Neural-network predictions for materials that may not exist (not calculations).

Crystal  Symmetry  Case  Method  Δμ_tot [μB]
Zn4Se3Te  R3m  neutral Se vacancy, Se-rich  ML-r2SCAN  0.00